Estimated by a model fitted to DFT

- wurtzite AlN (P63mc), Hf on Al's site next to interstitial K: ML-estimated hybrid DFT (HSE06) binding energy (positive if they attract) (Hf_Al(0) + K_i(-1) → Hf_Al–K_i(-1)) 1.51 eV
- theta-Al2O3, Mo_Al-Sb_Al associate: surrogate hybrid DFT (HSE06) binding energy (positive if they attract) (Mo_Al(0) + Sb_Al(+2) → Mo_Al–Sb_Al(+2)) 0.15 eV
- α-quartz SiO2, P_O-P_Si associate: surrogate hybrid DFT (HSE06) (remark: shallow levels aren't counted) transition level below conduction band (+2/+1) 6.03 eV
- cubic C (No. 227), Ru interstitial migration, diamond-cubic, +1 charge state: ML-predicted DFT (r2SCAN) migration barrier 2.81 eV
- wurtzite ZnO, Sn_Zn-Li_i associate: ML-estimated hybrid DFT (HSE06) binding energy (positive if they attract) (between neutral defects) 0.06 eV
- zinc-blende GaP (No. 216), F_P-Li_Ga associate: ML-hybrid DFT (HSE06) (remark: shallow levels aren't counted) transition level above valence band (-1/-2) 1.8 eV
- monoclinic ZrO2 (P21/c), Ca on Zr's site next to interstitial O: surrogate hybrid DFT (HSE06) binding energy (positive if they attract) (Fermi level at mid-gap) 0.25 eV
- m-HfO2, Cu_Hf-Na_Hf associate: ML-predicted hybrid DFT (HSE06) binding energy (positive if they attract) (Cu_Hf(-3) + Na_Hf(-3) → Cu_Hf–Na_Hf(-6)) -1.44 eV
- zinc-blende InP, F_P-Ga_P associate: ML-predicted hybrid DFT (HSE06) binding energy (positive if they attract) (Fermi level at the valence band's top) -0.14 eV
- cubic ZnS (No. 216), Ni interstitial migration, zinc-blende, +2 charge state: surrogate DFT (r2SCAN) migration barrier 0.73 eV
- h-BN (P63/mmc), Mg on B's site next to a vacancy of B: ML-estimated hybrid DFT (HSE06) binding energy (positive if they attract) (Mg_B(+1) + v_B(0) → Mg_B–v_B(+1)) 4 eV
- wurtzite GaN (No. 186), Va_Ga-Be_i associate: surrogate hybrid DFT (HSE06) binding energy (positive if they attract) (v_Ga(-2) + Be_i(+2) → v_Ga–Be_i(0)) 4.72 eV
- WSe2 (P63/mmc), Ti migration by the interstitial mechanism, bulk 2H, charge +1: surrogate hybrid DFT (HSE06) migration barrier 1.63 eV
- zinc-blende GaAs (F-43m), Ta on Ga's site next to a vacancy of Ga: surrogate hybrid DFT (HSE06) (remark: shallow levels aren't counted) transition level above valence band (+1/0) 0.01 eV
- 4H-SiC, Al_Si-Bi_Si associate: ML-predicted hybrid DFT (HSE06) binding energy (positive if they attract) (between neutral defects) 2.93 eV
- monoclinic ordered Hf0.5Zr0.5O2 (No. 7), Sr interstitial migration, ordered ferroelectric, +2 charge state: estimated DFT (r2SCAN) migration barrier 1.94 eV
- monoclinic InGaZnO4 (No. 10), Hf_In-Mg_Ga associate, an ordered alloy: surrogate hybrid DFT (HSE06) binding energy (positive if they attract) (Fermi level at the valence band's top) 0.09 eV
- cubic GaSb (No. 216), migration of the Ge_Ga–Va_Ga pair, zinc-blende, neutral: surrogate DFT (r2SCAN) migration barrier 1.58 eV
- rutile (TiO2), As_Ti-Ta_Ti associate: ML-hybrid DFT (HSE06) binding energy (positive if they attract) (As_Ti(-1) + Ta_Ti(0) → As_Ti–Ta_Ti(-1)) 0.08 eV
- zinc-blende Si0.5Ge0.5 (No. 216), Sb_Si-N_i associate, an ordered alloy: ML-hybrid DFT (HSE06) (remark: shallow levels aren't counted) transition level above valence band (+1/0) 0.15 eV
- A-La2O3, C_i-Cu_i associate: estimated hybrid DFT (HSE06) binding energy (positive if they attract) (C_i(+4) + Cu_i(+1) → C_i–Cu_i(+5)) -0.01 eV
- cubic MgO (No. 225), C_i-Ni_i associate: ML-hybrid DFT (HSE06) (remark: shallow levels aren't counted) transition level below conduction band (0/-1) 1.73 eV
- α-quartz GeO2 (P3121), Sr on Ge's site next to interstitial Mn: estimated hybrid DFT (HSE06) binding energy (positive if they attract) (Fermi level at the host's own trapped hole's level) -0.44 eV
- rhombohedral LaAlO3 (R-3c), interstitial F next to interstitial K: ML-estimated hybrid DFT (HSE06) binding energy (positive if they attract) (F_i(0) + K_i(+1) → F_i–K_i(+1)) 0.37 eV
- sinoite (Si2N2O), Ca_Si-Va_O associate: ML-predicted hybrid DFT (HSE06) binding energy (positive if they attract) (Ca_Si(-1) + v_O(0) → Ca_Si–v_O(-1)) 2.68 eV
- ZrSiO4 (I41/amd), Al migration by the interstitial mechanism, zircon-type, charge +1: estimated DFT (r2SCAN) migration barrier 1.27 eV
- cubic Y2O3 (Ia-3), La on Y's site next to a vacancy of Y: ML-predicted hybrid DFT (HSE06) binding energy (positive if they attract) (Fermi level at the conduction band's bottom) 0.08 eV
- cuprite Cu2O, Sr_Cu-Zn_Cu associate: surrogate hybrid DFT (HSE06) binding energy (positive if they attract) (Sr_Cu(+1) + Zn_Cu(+1) → Sr_Cu–Zn_Cu(+2)) -0.15 eV
- diamond cubic Si (Fd-3m), Mn on Si's site next to interstitial H: surrogate hybrid DFT (HSE06) (remark: shallow levels aren't counted) transition level above valence band (+1/0) 0.24 eV
- cubic BAs (No. 216), migration of the Be_B–Va_B pair, zinc-blende, -2 charge state: ML-DFT (r2SCAN) migration barrier 3.34 eV
- 2H-WS2 (P63/mmc), C on W's site next to Se on S's site: ML-estimated hybrid DFT (HSE06) binding energy (positive if they attract) (between neutral defects) 0.14 eV
- beta-Ga2O3 (No. 12), Y_Ga-Y_Ga associate: surrogate hybrid DFT (HSE06) binding energy (positive if they attract) (between neutral defects) -0.02 eV